| Crystal | Space group | System | Functional | Migration barrier [eV] |
|---|---|---|---|---|
| Ti3CoC | Cmcm | C migration by the vacancy mechanism, path: the easiest | ML-r2SCAN on a learned potential's paths | 2.70 |
| ZrAlN2 | P4/mmm | V_N migration, path: the easiest | ML-r2SCAN on a learned potential's paths | 1.96 |
| ZrC | Fm-3m | interstitial C diffusion, path: the easiest | ML-r2SCAN on a learned potential's paths | 0.63 |
| Rh10Fe3 | P63/mmc | interstitial Rh diffusion, path: the easiest | ML-r2SCAN on a learned potential's paths | 0.62 |
| Hf5CuBa24O36 | P-1 | V_Cu migration, ion charge: 2, path: the easiest | ML-HSE06 on a learned potential's paths | 2.33 |
| MoFe2Ba3O9 | P-3m1 | V_Mo migration, ion charge: 2, path: the easiest | ML-r2SCAN+U on a learned potential's paths | 3.26 |
| RaHfZr2TiO9 | P21/c | Zr migration by the vacancy mechanism, charge: 1, path: the easiest | ML-HSE06 on a learned potential's paths | 2.50 |
| SrSi2 | Pnma | V_Sr migration, path: the easiest | ML-HSE06 on a learned potential's paths | 1.08 |
| Mn2CoBiO6 | Pbcm | interstitial O diffusion, ion charge: -2, path: the easiest | ML-r2SCAN+U on a learned potential's paths | 0.88 |
| La3LiSiSe7 | P63 | Li migration by the vacancy mechanism, charge: 1, path: the easiest | ML-r2SCAN+rVV10 on a learned potential's paths | 0.65 |
| TaHS2 | P63/mmc | V_S migration, ion charge: -2, path: the easiest | ML-r2SCAN on a learned potential's paths | 1.87 |
| TiCu2O4 | I4/mmm | V_O migration, ion charge: -2, path: the easiest | ML-r2SCAN on a learned potential's paths | 0.59 |
| La2S3 | Ia-3 | V_La migration, ion charge: 3, path: the easiest | ML-HSE06 on a learned potential's paths | 1.52 |
| HgZn14MgSe16 | I4mm | interstitial Se diffusion, path: the easiest | ML-r2SCAN on a learned potential's paths | 0.33 |
| Ni2Te3Ir4Rh | P-1 | V_Te migration, path: the easiest | ML-r2SCAN on a learned potential's paths | 1.85 |
| ZrMgN2 | I41/amd | V_Mg migration, ion charge: 2, path: the easiest | ML-r2SCAN on a learned potential's paths | 2.21 |
| Au2YSb | P6222 | V_Au migration, path: the easiest | ML-r2SCAN on a learned potential's paths | 0.49 |
| Fe3NbO7 | C2221 | Fe migration by the vacancy mechanism, charge: 3, path: the easiest | ML-HSE06 on a learned potential's paths | 1.37 |
| Ir2NbZrSr | I-4m2 | V_Zr migration, path: the easiest | ML-r2SCAN on a learned potential's paths | 1.83 |
| LuHF10B2 | P21/m | V_H migration, ion charge: 1, path: the easiest | ML-r2SCAN on a learned potential's paths | 1.33 |
| PbPd2Sr2 | Fdd2 | interstitial Pd diffusion, path: the easiest | ML-r2SCAN on a learned potential's paths | 0.45 |
| InSb | F-43m | In migration by the interstitial mechanism, charge: 3, path: the easiest | ML-r2SCAN+rVV10 on a learned potential's paths | 0.65 |
| Am2SmLa3Te9 | P2/m | V_Te migration, ion charge: -2, path: the easiest | ML-r2SCAN+rVV10 on a learned potential's paths | 0.83 |
| W3Se2S4 | Cm | interstitial S diffusion, path: the easiest | ML-HSE06 on a learned potential's paths | 0.33 |
| Cu3Ca2O5 | Cmmm | V_Ca migration, ion charge: 2, path: the easiest | ML-r2SCAN on a learned potential's paths | 1.89 |
| SnHgCu2Te4 | I-42m | interstitial Cu diffusion, path: the easiest | ML-r2SCAN+rVV10 on a learned potential's paths | 0.25 |
| TiZr3Ca4O12 | Ima2 | V_O migration, ion charge: -2, path: the easiest | ML-r2SCAN on a learned potential's paths | 0.68 |
| Pt3Zn2Al | P42/m | interstitial Al diffusion, path: the easiest | ML-r2SCAN on a learned potential's paths | 0.72 |
| Ca2Si7O16 | P-4b2 | V_Ca migration, ion charge: 2, path: the easiest | ML-r2SCAN on a learned potential's paths | 1.77 |
| GaInN2 | Pna21 | V_N migration, ion charge: -3, path: the easiest | ML-r2SCAN on a learned potential's paths | 1.82 |
| Mn8TeSe7 | F-43m | interstitial Mn diffusion, ion charge: 2, path: the easiest | ML-r2SCAN on a learned potential's paths | 0.88 |
| CsSi3P2 | C2/m | interstitial P diffusion, path: the easiest | ML-HSE06 on a learned potential's paths | 0.70 |